Al3Sc(111) on La2SiO5(100) (X1 oxyorthosilicate structure) by ML-r2SCAN+rVV10 (remark: this method failed a lab check) => ideal work of separation (W_sep) 1.05 J/m²